Approximate values from a learned model for real and hypothetical materials

At the ML-r2SCAN with HSE06 band edges level, Tb substituting for Mg (Tb_Mg) in CaMg(BO3)F (space group P-6, no. 174) (at the chemical potential limit most favorable to the defect) (remark: further charges may be stable) shows a formation energy ΔEf with the Fermi level at the center of the bandgap of 0.18 eV.
At the ML-DFT-HSE06 level, the (10-10) SrSnO3 surface (space group P63/mmc, no. 194) (from the bulk band edges) shows a VBM depth below vacuum of 6.09 eV.
According to ML-DFT-r2SCAN, Fe4Co17Sn5Ge8 (space group Cmmm, no. 65) has a free-carrier plasma frequency of 3.60 eV.
According to ML-DD-r2SCANH with spin-orbit coupling, Zn2GeS4 (space group I-4, no. 82) has a predicted band gap Eg of 3.61 eV.